Estimated by a model fitted to DFT

{"compound": "I-43d yttrium sesquicarbide (110) on top of P4/nmm AgLaOS(001)", "method": "ML-predicted r2SCAN+rVV10", "remark": "this method failed a lab check: work of separation", "work of separation [J/m2]": 2.3}
{"compound": "P63/mmc magnesium(10-11) on top of I41/amd yttrium disilicide (101)", "method": "ML-predicted r2SCAN+rVV10", "work of separation [J/m2]": 1.4}
{"compound": "Fm-3m potassium chloride (100) on top of R-3m bismuth telluride (0001)", "method": "ML-predicted r2SCAN+rVV10", "work of separation [J/m2]": 0.2}
{"compound": "P63/m Ti3Se4(10-10) on top of P6/mmm vanadium diboride (10-12)", "method": "ML-predicted r2SCAN+rVV10", "work of separation [J/m2]": 2.1}
{"compound": "Pm-3m Ca3PN(100) on top of Fm-3m barium selenide (100)", "method": "ML-predicted r2SCAN+rVV10", "work of separation [J/m2]": 0.8}
{"compound": "Cmcm nickel monoboride (111) on top of Im-3m molybdenum(110)", "method": "ML-predicted r2SCAN+rVV10", "work of separation [J/m2]": 4.9}
{"compound": "Pm-3m scandium fluoride (110) on top of I4/mmm bismuth oxytelluride (103)", "method": "ML-predicted r2SCAN+rVV10", "work of separation [J/m2]": 0.5}
{"compound": "Cmcm scandium monogermanide (111) on top of Fm-3m terbium monotelluride (100)", "method": "ML-predicted r2SCAN+rVV10", "work of separation [J/m2]": 1.1}